Machine-learning estimates, not calculations

Q: What does surrogate HSE06 give for Coᵢ-Sb(Si) in diamond cubic silicon (remark: shallow levels aren't counted)?
A: The transition level ε(+2/+1) measured from the VBM is 0.74 eV.

Q: What does estimated HSE06 give for Sc(Ga)-Ca(Ga) in wurtzite gallium nitride (remark: shallow levels aren't counted)?
A: The transition level ε(+1/0) measured from the VBM is 0.07 eV.

Q: What does ML-predicted HSE06 give for As on O's site next to interstitial Fe in beta-Ga2O3 in C2/m (remark: shallow levels aren't counted)?
A: The transition level ε(+7/+5) measured from the VBM is 0.57 eV.

Task: estimate the estimated HSE06 result for S(O)-Ge(Si) in zirconium silicate (ZrSiO₄) in I4₁/amd (remark: shallow levels aren't counted).
Answer: transition level ε(+5/+4) measured from the VBM 0.04 eV

Task: estimate the ML-predicted HSE06 result for Oᵢ-Al(Si) in β-silicon nitride (remark: shallow levels aren't counted).
Answer: acceptor ionization energy (0/-1) 0.95 eV

Q: What does ML-HSE06 give for Feᵢ-Cuᵢ in diamond (carbon) (remark: shallow levels aren't counted)?
A: The transition level ε(+2/+1) measured from the VBM is 1.43 eV.

Task: estimate the ML-predicted HSE06 result for Hf(Al)-Ag(Al) in wurtzite aluminum nitride (remark: shallow levels aren't counted).
Answer: acceptor ionization energy (0/-1) 1.72 eV

Q: What does ML-estimated HSE06 give for Be on In's site next to interstitial Cr in bixbyite In2O3 in Ia-3 (remark: shallow levels aren't counted)?
A: The transition level ε(+3/+2) measured from the VBM is 0.38 eV.

Task: estimate the surrogate HSE06 result for Zn(Al)-Se(O) in theta-alumina in C2/m (remark: shallow levels aren't counted).
Answer: transition level ε(+1/0) measured from the VBM 1.71 eV

Q: What does ML-HSE06 give for Crᵢ-Sb(Ge) in diamond-cubic germanium (remark: shallow levels aren't counted)?
A: The transition level ε(+2/+1) measured from the VBM is 0.38 eV.

Q: What does ML-HSE06 give for Be on Sn's site next to interstitial Li in rutile SnO2 in P42/mnm (remark: shallow levels aren't counted)?
A: The acceptor ionization energy (0/-1) is 0.92 eV.

Task: estimate the ML-estimated HSE06 result for Feᵢ-Hf(Zr) in m-zirconia (remark: shallow levels aren't counted).
Answer: transition level ε(+2/+1) measured from the VBM 2.27 eV

Q: What does ML-HSE06 give for Y(Ca)-Mg(Ca) in fluorite calcium fluoride (remark: shallow levels aren't counted)?
A: The acceptor ionization energy (0/-1) is 8.78 eV.

Task: estimate the ML-HSE06 result for Mn(Si)-K(Si) in hafnon (hafnium silicate) (remark: shallow levels aren't counted).
Answer: transition level ε(+3/+2) measured from the VBM 0.35 eV

Task: estimate the ML-estimated HSE06 result for Feᵢ-W(Hf) in monoclinic hafnium oxide (remark: shallow levels aren't counted).
Answer: transition level ε(-3/-4) measured from the VBM 5.6 eV

Task: estimate the ML-predicted HSE06 result for Liᵢ-Sb(Zn) in sphalerite zinc telluride (remark: shallow levels aren't counted).
Answer: transition level ε(+2/+1) measured from the VBM 0.85 eV